Estimated by a model fitted to DFT

| compound | symmetry | system | functional | result |
|---|---|---|---|---|
| monoclinic ZrO2 | - | Re on Zr's site next to Ti on Zr's site | surrogate HSE06 | binding energy (positive if they attract) (Fermi level at the host's own trapped hole's level) -0.02 eV |
| low quartz (SiO2) | - | nearest-neighbour configuration of substitutional Zr on the Si site and Ba occupying one Si site | ML-predicted HSE06 | complex binding energy for total charge -2 0.23 eV |
| 4H-SiC | P63mc | Sc_C-N_i pair | ML-estimated HSE06 | complex binding energy for total charge +1 1.8 eV |
| Hf0.5Zr0.5O2 in hafnia's polar orthorhombic form, with Hf and Zr in alternate (001) planes | - | nearest-neighbour configuration of an interstitial O atom and Mg on the Hf sublattice | estimated HSE06 | binding energy (positive if they attract) (Fermi level at the conduction band's bottom) -0.12 eV |
| bixbyite Y2O3 | - | complex of germanium in place of one yttrium atom and zinc on the yttrium site | ML-HSE06 | complex binding energy with E_F at the conduction band's bottom -0.91 eV |
| α-Al2O3 | R-3c | Mn_Al-Cu_i pair | ML-predicted HSE06 | binding energy (positive if they attract) (Mn_Al(-1) + Cu_i(0) → Mn_Al–Cu_i(-1)) 1.9 eV |
| wurtzite AlN | - | complex of Mg at an Al site and an extra, interstitial Fe atom | estimated HSE06 | binding energy (positive if they attract) (Mg_Al(-1) + Fe_i(0) → Mg_Al–Fe_i(-1)) 0.28 eV |
| InGaZnO4 | P2/m | Ta replacing a Ga atom next to Zn in place of one Ga atom, an ordered alloy | ML-HSE06 | binding energy (positive if they attract) (Ta_Ga(+2) + Zn_Ga(-1) → Ta_Ga–Zn_Ga(+1)) 0.89 eV |
| rutile TiO2 | - | Ag_Ti-Al_Ti pair | ML-estimated HSE06 | reaction energy gain for Ag_Ti(-3) + Al_Ti(-1) → Ag_Ti–Al_Ti(-4) -0.06 eV |
| zinc-blende GaP | F-43m | complex of C at a Ga site and Se replacing a P atom | surrogate HSE06 | neutral binding energy 1.85 eV |
| wurtzite GaN | P63mc | Y on the Ga sublattice with F on the N sublattice as its nearest neighbour | surrogate HSE06 | binding energy (positive if they attract) (Fermi level at the valence band's top) 0.51 eV |
| monoclinic Ga2O3 | - | F_O-Y_Ga pair | ML-predicted HSE06 | complex binding energy with E_F at the conduction band's bottom 0.16 eV |
| monoclinic HfO2 | - | Fe at an interstitial site in the first coordination shell of the Be-on-Hf substitution | ML-predicted HSE06 | fixed-charge binding energy for Be_Hf(-2) + Fe_i(+2) → Be_Hf–Fe_i(0) 2.74 eV |
| silicon | - | complex of Ag in place of one Si atom and a F atom at an interstitial site | estimated HSE06 | binding energy (positive if they attract) (Ag_Si(0) + F_i(-1) → Ag_Si–F_i(-1)) 1.09 eV |
| zinc-blende InP | - | nearest-neighbor pair of interstitial carbon and titanium in place of one indium atom | estimated HSE06 | defect-pair binding energy for Ti_In(+1) + C_i(+2) → Ti_In–C_i(+3) -0.28 eV |
| HfSiO4 | I41/amd | Mo replacing a Hf atom next to a Re atom occupying a Si site | ML-predicted HSE06 | binding energy (positive if they attract) (Mo_Hf(-1) + Re_Si(0) → Mo_Hf–Re_Si(-1)) 1 eV |